Q: What does ML-HSE06 + SOC give for In0.1875Ga0.8125As0.1875P0.8125/Al0.625Ga0.375As on GaAs(001) (remark: this method failed a lab check)?
A: The hole barrier from the first layer into the second is 0.05 eV.

Task: estimate the ML-HSE06 + SOC result for the junction between InP1−xSbx (x = 0.4375) and InxGa1−xSb (x = 0.125), pseudomorphic on InP0.625Sb0.375(001) (remark: this method failed a lab check).
Answer: hole barrier from the first layer into the second -0.40 eV

Task: estimate the ML-HSE06 + SOC result for the junction between Si1−xGex (x = 0.90625) and InxAl1−xP (x = 0.875), pseudomorphic on InP(001) (remark: this method failed a lab check).
Answer: hole barrier from the first layer into the second 1.06 eV

Q: What does ML-HSE06 + SOC give for the junction between ZnxCd1−xSe (x = 0.6875) and In0.5625Al0.4375As0.6875P0.3125, pseudomorphic on GaP(110) (remark: this method failed a lab check)?
A: The hole barrier from the first layer into the second is -0.66 eV.

Task: estimate the ML-HSE06 + SOC result for In0.6875Al0.3125As/In0.8125Al0.1875As0.75P0.25 on In0.1875Al0.8125Sb(001) (remark: this method failed a lab check).
Answer: hole barrier from the first layer into the second 0.02 eV

Q: What does ML-HSE06 + SOC give for In0.125Al0.375Ga0.5N/ZnO on In0.1875Ga0.8125N(10−10) (remark: this method failed a lab check)?
A: The hole barrier from the first layer into the second is -0.11 eV.

Task: estimate the ML-HSE06 + SOC result for the junction between ZnTe and Hg0.25Cd0.75S0.375Se0.625, pseudomorphic on ZnTe(001) (remark: this method failed a lab check).
Answer: hole barrier from the first layer into the second 0.72 eV

Task: estimate the ML-HSE06 + SOC result for In0.875Ga0.125P/In0.125Al0.5625Ga0.3125As0.75P0.25 on AlAs0.8125P0.1875(001) (remark: this method failed a lab check).
Answer: hole barrier from the first layer into the second 0.05 eV